Calculated results with some random noise added

Crystal; System; Method; Remark; Energy of the +5/+3 transition above the valence band top [eV]
m-HfO2; N-on-O substitution with the Li interstitial as its nearest neighbour; approximate HSE06; N_O–Li_i(+5) may not be converged; 1.28